Read every value below as a machine-learned estimate of what the stated method would give, not as a calculation or measurement. Some random noise has been added.

Checked the surrogate HSE06 pair stabilization energy (energy saved by combining two neutral defects into a neutral complex) for the nearest-neighbour configuration of the C_i defect and an interstitial Pd atom in SiGe (F-43m) and got about 1.3 eV.
Result for the Pd_i defect and one Mn atom in place of a host Si atom in adjacent positions in the silicon lattice, surrogate HSE06 level, binding energy (drop in energy from two distant neutral defects to one neutral pair): 1.8 eV.
In the case of interstitial N adjacent to the Li-on-Si substitution in Si, the neutral binding energy (referenced to the two isolated neutral defects, positive if pairing is favoured) from surrogate HSE06 is 2.49 eV.
As for Cl substituting for Ge and a vacancy on the Ge sublattice in adjacent positions in the germanium lattice, the binding energy (energy released when two neutral defects form a neutral pair) with surrogate HSE06 comes out at 2.2 eV.
[surrogate HSE06] The overall cluster binding energy (all species neutral, positive when more stable than the fully separated parts) for the vacancy-dopant cluster ZnP3V in germanium is 5.19 eV.
